formula	space group	case	theory	remark	result
Ag₂In₂SeS₃	C2	H interstitial (Hᵢ)	ML-r²SCAN+rVV10 with HSE06 band edges	further charges may be stable	(+/0) thermodynamic transition level above the valence band edge 1.34 eV
Ru(0001) contact to monolayer arsenene	-	-	ML-r²SCAN+rVV10 with HSE06 band edges	this method failed a lab check	n-type SBH 0.86 eV